{"formula": "Zr₅Si₂C₃", "sg": "R-3m", "case": "(01-12)-oriented surface", "xc": "ML-r²SCAN", "surface energy [J/m2]": 1.81}
{"formula": "amorphous Te₅₁As₂₅Se₂₄", "xc": "ML-r²SCAN+D3", "remark": "a learned potential made the glass", "formation energy [eV/atom]": 0.08}
{"formula": "Ga₂TeS₄", "sg": "I4/m", "case": "substitutional F impurity at the S site (FS), in the growth regime where the defect forms most readily", "xc": "ML-r²SCAN+rVV10 with HSE06 band edges", "remark": "further charges may be stable", "formation energy with Fermi level in mid gap [eV]": 1.52}
{"formula": "BaYMg2", "sg": "P4/mmm", "xc": "ML-r²SCAN", "bulk modulus [GPa]": 26.1}